Neural-network predictions for possibly hypothetical materials:

K5Nb3Te6C2 [P4122] by ML-r2SCAN and r2SCAN+rVV10 -> ε(0) 10.5
CaNd2Si2Se8 [Cc] by ML-r2SCAN+rVV10 -> ε(0) 14.1
Li3Mn2V2P4O18 [P-1] by ML-r2SCAN+U and PBEsol+U -> ε(0) 11.2
CaMgZn2Cd2Hg2S8 [Pc] by ML-r²SCAN -> ε(0) 10.2
Sr4AsO7 [P2_1] by ML-r2SCAN and HSE06 -> ε(0) 13.5
Hg2GeO4 [P2_1/c] by ML-HSE06 -> ε(0) 10.6
Ra4Ta2O9 [P-3c1] by ML-r²SCAN -> ε(0) 20.0
Lu2Bi2O7 [P1] by ML-r2SCAN+U and HSE06 -> ε(0) 23.5
CaAu2F8 [P4/mcc] by ML-r²SCAN -> ε(0) 4.55
P3CrO6 [R3] by ML-r2SCAN+U, with HSE06's ε∞ -> ε(0) 5.66
Tl2InSbO6 [P2_1/c] by ML-r²SCAN -> ε(0) 30.8
Ba2FeCrO5 [P6_3/mmc] by ML-r2SCAN+U and HSE06 -> ε(0) 19.0
Ba3ZnON2 [P4/mmm] by ML-r²SCAN -> ε(0) 49.6
Sr6CoZr(BO3)6 [R-3] by ML-r²SCAN -> ε(0) 11.1
CsC4O3Cl2H4I [P-1] by ML-r²SCAN -> ε(0) 5.04
MgGa2SiN4 [I-42m] by ML-r²SCAN -> ε(0) 9.0